At the ML-r²SCAN level, Mg12Ni2Hg3Pd (P4/mcc) shows an ε″ (interband, 3 eV) of 7.8.
At the ML-r²SCAN level, Sc5Si2As (I4/mcm) shows an ε″ (interband, 3 eV) of 11.0.
At the ML-r²SCAN level, MgAg8In2 (Immm) shows an ε″ (interband, 3 eV) of 5.65.
At the ML-r²SCAN level, Mg2Si4Ga3 (C2/m) shows an ε″ (interband, 3 eV) of 24.0.
According to ML-r²SCAN, Al3ZrSn2 (Cmmm) has an ε″ (interband, 3 eV) of 22.7.
According to ML-r²SCAN, Hf3CdB4 (P-6m2) has an ε″ (interband, 3 eV) of 12.1.
At the ML-r²SCAN level, V2PtAl3 (R-3m) shows an ε″ (interband, 3 eV) of 15.1.
At the ML-r²SCAN level, Mg2PdIn5 (Cmcm) shows an ε″ (interband, 3 eV) of 7.07.